Estimates from a network trained on simulations for materials that may not exist (not simulated directly).

With ML-hybrid DFT (HSE06), we obtain for CoHf(BO3)2 (R-3) an estimated VBM–CBM gap of 4.81 eV.

With ML-r2SCAN+rVV10, we obtain for a neutral Cl vacancy in K2AuCl (P21/m) (Cl-rich) an energy of formation of 4.54 eV.